Properties predicted by machine learning (not first-principles results).

| compound | space group | case | method | result |
|---|---|---|---|---|
| PrPtSb | No. 186 | - | ML-r²SCAN | unscreened plasma energy of the conduction electrons 2.25 eV |
| CrPdSi2 | Pm-3m | - | ML-r²SCAN | calculated density 7.08 g/cm^3 |
| Sr4TlSbO8 | Cmmm | - | ML-r2SCAN+U shifted to the HSE06 gap | direct absorption onset at α = 1 μm⁻¹ 3.89 eV |
| CuTiTeO<sub>5</sub> | No. 14 | at T = 300 K | ML-r²SCAN | lattice heat diffusivity 1.49 mm²/s |
| Hf<sub>2</sub>O(PO<sub>4</sub>)<sub>2</sub> | No. 12 | at T = 300 K | ML-r²SCAN | median velocity of the phonons responsible for heat conduction 2.84 km s⁻¹ |
| ZrScAl4Au4 | P4/mmm | - | ML-r²SCAN | elastic stiffness C44 51.1 GPa |
| Ca<sub>2</sub>Pt<sub>2</sub>Sb | No. 15 | - | ML-r²SCAN | absorption cross section per unit volume of a small sphere in water from 400 to 700 nm 17.0 μm²/μm³ |
| YZnInGePd<sub>2</sub>S<sub>7</sub> | No. 2 | - | ML-r2SCAN shifted to the HSE06 gap | optical birefringence (λ → ∞) 0.254 |